Machine-learning estimates, not calculations

compound & symmetry & case & method & remark & result \\
\hline
InP & - & -2 state of C(In) diffusing via V(In), zinc-blende & ML-HSE06 & - & long-range migration barrier 3.21 eV \\
GaSb-I & - & complex of Li at a Ga site and Nb at a Ga site & estimated HSE06 & - & binding energy with the Fermi level at mid-gap -0.01 eV \\
m-ZrO2 & - & Na on Zr's site next to interstitial O & surrogate HSE06 & - & binding energy for Na_Zr(-1) + O_i(0) → Na_Zr–O_i(-1) 1.34 eV \\
diamond cubic Si & Fd-3m & palladium in place of one silicon atom next to a silicon interstitial & ML-HSE06 & shallow levels aren't counted & thermodynamic charge transition level (+1/0) from the valence band 0.49 eV \\
BN & F-43m & copper in place of one boron atom next to substitutional oxygen on the nitrogen sublattice & ML-predicted HSE06 & - & energy gain upon Cu_B(0) + O_N(+1) → Cu_B–O_N(+1) 1.24 eV \\
bixbyite In2O3 & - & nearest-neighbor pair of a Mo_In substitution and Mo in place of one In atom & ML-estimated HSE06 & - & pair binding energy (Mo_In(+1) + Mo_In(+2) → Mo_In–Mo_In(+3)) -0.38 eV \\
alpha-quartz silicon(IV) oxide & - & interstitial vanadium atom neighboring Al incorporated on the Si sublattice & estimated HSE06 hybrid DFT & - & complex binding energy for (Al$_\text{Si}$–vanadium$_\text{i}$)$^{-1}$ from Al$_\text{Si}^{-1}$ + vanadium$_\text{i}^{0}$ (energy cost of separating the pair) 0.33 eV \\
cubic GaAs & - & Ta substituting for Ga next to Y at a Ga site & estimated HSE06 & - & binding energy for Ta_Ga(+1) + Y_Ga(0) → Ta_Ga–Y_Ga(+1) 0.09 eV \\